Estimates for ideal, clean interfaces

| Crystal | Theory | Remark | Separation work [J/m²] |
|---|---|---|---|
| film of Cr5B3(112) on Sr(10-11) | surrogate r2SCAN+rVV10 | - | 2.48 |
| R-3c Ni3C(01-12) on P-31c Ti6O(10-10) | surrogate r2SCAN+rVV10 | - | 5.66 |
| film of HoMg(100) on Nb3Te4(10-10) | surrogate r2SCAN+rVV10 | - | 2.21 |
| P63/mmc Ti3AlC2(0001) on Pnma BaCO3(001) | surrogate r2SCAN+rVV10 | this method failed a lab check: work of separation | 1.04 |
| film of GaSb(100) on BaH2(001) | surrogate r2SCAN+rVV10 | - | 0.89 |
| film of HoRh(110) on TaSi2(0001) | surrogate r2SCAN+rVV10 | - | 3.51 |
| film of Nb4AlC3(0001) on Ag2BaSnS4(010) | surrogate r2SCAN+rVV10 | this method failed a lab check: work of separation | 2.62 |
| film of TbZn(110) on Hf3Si2(110) | surrogate r2SCAN+rVV10 | - | 3.08 |